Predictions of a model fitted to DFT for possibly hypothetical materials (not first-principles results):

Task: estimate the ML-r2SCAN+rVV10 result for Ba₂Ni₂Zn (space group R3̄m, #166).
Answer: Im ε_inter at ħω = 0.5 eV 40.1

Q: What does ML-r²SCAN give for ZrRhZnIn (space group F4̄3m, #216)?
A: The Im ε_inter at ħω = 0.5 eV is 1.54.

Q: What does ML-r²SCAN give for ZrZn₂ (space group P6₃/mmc, #194)?
A: The Im ε_inter at ħω = 0.5 eV is 50.

Task: estimate the ML-r²SCAN result for La3Ni2In4 (space group C2/m).
Answer: Im ε_inter at ħω = 0.5 eV 48

Q: What does ML-r²SCAN give for Hf3Ir2Ga3 (space group P-62m)?
A: The Im ε_inter at ħω = 0.5 eV is 57.

Q: What does ML-r²SCAN give for LaPt₂B (space group Cm, #8)?
A: The Im ε_inter at ħω = 0.5 eV is 44.3.

Q: What does ML-r2SCAN+rVV10 give for La₆AsN₅ (space group C2/m, #12)?
A: The Im ε_inter at ħω = 0.5 eV is 5.3.

Task: estimate the ML-r²SCAN result for Mn₄Al₉Re₈ (space group C2/m, #12).
Answer: Im ε_inter at ħω = 0.5 eV 43.6

Q: What does ML-r²SCAN give for Ba₂PdSi (space group P2₁/m, #11)?
A: The Im ε_inter at ħω = 0.5 eV is 18.2.

Task: estimate the ML-r²SCAN result for TiAl₂Co₃IrPd₂W (space group P4/mmm, #123).
Answer: Im ε_inter at ħω = 0.5 eV 35.7

Q: What does ML-r²SCAN give for Ti₃Nb₂Ga (space group P3̄m1, #164)?
A: The Im ε_inter at ħω = 0.5 eV is 94.

Q: What does ML-r²SCAN give for CaS6Sc2 (space group P4/mmm)?
A: The Im ε_inter at ħω = 0.5 eV is 2.95.